Estimates from a network trained on simulations for known or invented materials (not calculations):

With ML-HSE, we obtain for Nb2Se (P4/nmm) a predicted band gap of 0.00 eV.
Calculations on the Al3Ni/a-Al2O3 interface with ML-r²SCAN (remark: a learned potential made the glass; this method failed a lab check) yield a metal gate effective work function of 3.65 eV.
Calculations on the hexagonal Sr(0001)/cubic MgSe(100) interface with ML-r2SCAN+rVV10 with HSE06 band edges (remark: this method failed a lab check) yield a ΦBn of -0.07 eV.
Calculations on a (001)-oriented UCoGe surface (Pnma, no. 62) with ML-r²SCAN yield a γ_surf of 1.64 J/m².
With ML-HSE, we obtain for BiGe2SbTe6 (P-31c, no. 163) a predicted band gap of 0.80 eV.
Calculations on a (112)-oriented TlAg7Al8S16 surface (I-4, no. 82) with ML-r²SCAN yield a VBM depth below vacuum of 5.74 eV.
Calculations on Zr4NbAl3 (P4/mmm, no. 123) with ML-r²SCAN yield an enthalpy of formation of -0.34 eV per atom.
Calculations on KNa7Tl2Hg3Cl20 (Pna21) with ML-r2SCAN+rVV10 yield an enthalpy of formation of -1.50 eV per atom.
With ML-r²SCAN, we obtain for Cu2MgGeSe4 (I-42m, no. 121) a predicted band gap of 0.48 eV.
With ML-r2SCAN with HSE06 band edges, we obtain for AlGaSb2(110) covered by PdAs2 (remark: this method failed a lab check) a ΦBn of 0.56 eV.
With ML-r²SCAN, we obtain for Si(111) covered by ReO3 an interface energy per unit area of -3.71 J/m².
Calculations on glassy As27Ga10Se58Si5 with ML-r2SCAN+D3 (remark: a learned potential made the glass) yield a ΔEf of -0.21 eV per atom.
With ML-r²SCAN, we obtain for a (210)-oriented K2RbScF6 surface (Fm-3m, no. 225) a γ_surf of 0.33 J/m².
With ML-DD-RSH-CAM, we obtain for an As_Sc center in Sc2AsN3 (Cmc21, no. 36) (remark: further charges may be stable) a transition level ε(+/0) measured from the VBM of 0.72 eV.
Calculations on Cs12Na18Pb10O35 (I222, no. 23) with ML-r²SCAN (remark: without LO-TO splitting) yield a highest phonon wavenumber at q = 0 (without LO–TO splitting) of 617 cm^-1.
Calculations on CoGaCr4S8 (F-43m, no. 216) with ML-r2SCAN and r2SCAN+rVV10 yield an ε∞ of 10.9.
With ML-r²SCAN, we obtain for Al and Rh on each other's sites in Rh2Al9 (P21/c, no. 14) (charge: 0) a swap energy ΔE_swap for two nearby atoms of 2.10 eV.
With ML-r²SCAN, we obtain for the crystalline Mo3WC4/a-Al2O3 interface (remark: a learned potential made the glass) an unrelaxed work of separation of 0.88 J/m².
Calculations on glassy Si0.5Mg0.27Al0.23O1.615 with ML-r²SCAN (remark: a learned potential made the glass) yield a ΔEf of -2.97 eV per atom.
With ML-r²SCAN, we obtain for glassy Si0.5Mg0.38Ti0.12O1.62 (remark: a learned potential made the glass) a predicted band gap (tail states included) of 3.19 eV.
With ML-r²SCAN, we obtain for Lu2Eu3Ge5 (Cmcm, no. 63) a modulus of rigidity of 44.5 GPa.
Calculations on a (001)-oriented Fe2Ni surface (I4/mmm, no. 139) with ML-r²SCAN yield a work function Φ of 4.19 eV.
Calculations on a Te_Ba center in BaSnTe2 (R-3m, no. 166) with ML-r2SCAN with HSE06 band edges (remark: further charges may be stable) yield an acceptor ionization energy (0/-) of 0.83 eV.
Calculations on glassy Si0.74Al0.24B0.02OxNy (N/(N+O) = 0.5) with ML-r2SCAN with HSE06's shift (remark: a learned potential made the glass; this method failed a lab check) yield a predicted Tauc optical gap of 5.18 eV.